None of the values below was calculated or measured; each is a machine-learned estimate of what the named method would yield. Some random noise has been added.

The ML-predicted r²SCAN value of the segregation energy (negative when the best interface site is more stable than a site inside the semiconductor) for the Cr3Ge (A15)/Ge(111) heterointerface hosting antimony on a host lattice site (remark: an idealized interface) is -1.0 eV.
ML-predicted r²SCAN | one vanadium atom in an interstitial position at the interface that Ge(100) forms with ZrSi (remark: an idealized interface) | best-site segregation energy (interface minus semiconductor interior) | -2.6 eV
Method: ML-predicted HSE06; property: binding energy (positive if they attract) (between neutral defects); structure: Ge on Si's site next to Se on Si's site in diamond cubic Si (Fd-3m); value: 0.53 eV.
With the ML-predicted HSE06 functional, the pair stabilization energy (energy saved by combining two neutral defects into a neutral complex) for the first-neighbour pair formed by a single sulfur atom replacing Se and chromium on the W sublattice in 1L-WSe2 works out to 0.70 eV.
In the ML-predicted r2SCAN+rVV10 description of N-terminated Ta2N(11-21) (ε-Fe2N type) covered first with 5.9 atoms/nm² of aluminum and then with AgMg(110) (remark: this method has passed no lab check, and failed one on pairs that react), the relaxed separation work is about 1.65 J m⁻².
Checked the ML-predicted HSE06 binding energy of the complex (isolated defects minus complex) for neutral defects for the arsenic–aluminum complex (As(O)–Al(Zr)) in monoclinic zirconium dioxide and got 1.81 eV.
For a defect pair of a zirconium interstitial defect and zinc at a substitutional site ($\mathrm{Zr_{i}}$–$\mathrm{Zn_{Ge}}$) in Ge, the ML-predicted HSE06 binding energy (positive if they attract) (between neutral defects) is 1.82 eV.
The ML-predicted r²SCAN data give the relaxed work of adhesion for K(110) deposited over 2/3 ML of magnesium on TaN-terminated TaN(10-11) (tungsten carbide structure) (remark: not checked against measurements) as 0.8 J m⁻².
The association energy for neutral defects (positive = bound) that ML-predicted HSE06 assigns to the complex formed by a substitutional Sr impurity and a substitutional P impurity in diamond cubic Si (Fd$\bar{3}$m) is 1.9 eV.
Checked the ML-predicted r²SCAN dopant segregation energy for carbon at an interstitial site at the Si(111) face beneath a layer of Zr5Ge3 (remark: an idealized interface) and got -2.30 eV.
The ML-predicted HSE06 binding energy (positive if they attract) (between neutral defects) for the (P_O + P_O) complex in baddeleyite (ZrO₂) is 0.8 eV.
